Surrogate-model predictions

Task: estimate the ML-predicted hybrid DFT (HSE06) result for the S–H complex (S_O–H_i) in ferroelectric orthorhombic HfO2 (remark: shallow levels aren't counted).
Answer: E(+3/+5) - E_VBM 1.25 eV